Machine-learning estimates, not calculations

ML-HSE06 predicts that Be on La's site next to C on O's site in hexagonal La2O3 (P-3m1) has an E_bind ((Be(La)–C(O))²⁻ from Be(La)⁻ + C(O)⁻, positive means attraction) of 0.69 eV.
ML-HSE06 predicts that Br on O's site next to Mg on Hf's site in HfO2 (Pca21) has an E_bind ((Br(O)–Mg(Hf))⁺ from Br(O)⁺ + Mg(Hf)⁰, positive means attraction) of 1.86 eV.
ML-predicted HSE06 gives As on C's site next to Ru on C's site in 3C-SiC (F-43m) (remark: shallow levels aren't counted) an E(+/0) - E_VBM of 2.22 eV.
ML-estimated HSE06 predicts that Re substituting for Mo paired with Re substituting for Mo in 2H-MoS2 (P6_3/mmc, no. 194) has an E_bind ((Re(Mo)–Re(Mo))⁺ from Re(Mo)⁰ + Re(Mo)⁺, positive means attraction) of 0.03 eV.
ML-predicted HSE06 gives Al substituting for Ge paired with Si substituting for Ge in quartz-type GeO2 an E_bind ((Al(Ge)–Si(Ge))⁰ from Al(Ge)⁰ + Si(Ge)⁰, positive means attraction) of 0.17 eV.
ML-r²SCAN gives Zr interstitial migration in bixbyite O3Sc2 (Ia-3, no. 206) (q=+4) a migration barrier of 2.32 eV.
ML-HSE06 predicts that F on O's site next to Re on Sn's site in rutile SnO2 (P42/mnm) (remark: shallow levels aren't counted) has an E(3+/2+) - E_VBM of 1.88 eV.
ML-estimated HSE06 predicts that Be substituting for Al paired with F substituting for O in α-Al2O3 (R-3c, no. 167) has an E_bind ((Be(Al)–F(O))⁺ from Be(Al)⁰ + F(O)⁺, positive means attraction) of 0.49 eV.
ML-r²SCAN gives Al interstitial migration in zinc-blende InP (F-43m, no. 216) (q=+3) a migration barrier of 1.45 eV.
ML-estimated r²SCAN gives Li migration by the vacancy mechanism in C (Fd-3m) (diamond-cubic, on C's site, paired with a vacancy of C, charge +1) a migration barrier of 6.56 eV.
surrogate HSE06 gives C substituting for O paired with Ga substituting for Mg in B1 MgO an E_bind ((C(O)–Ga(Mg))⁻ from C(O)²⁻ + Ga(Mg)⁺, positive means attraction) of 2.3 eV.
ML-HSE06 predicts that Cd substituting for Ga paired with Re substituting for Ga in zinc-blende AsGa has an E_bind ((Cd(Ga)–Re(Ga))⁺ from Cd(Ga)⁻ + Re(Ga)²⁺, positive means attraction) of 0.58 eV.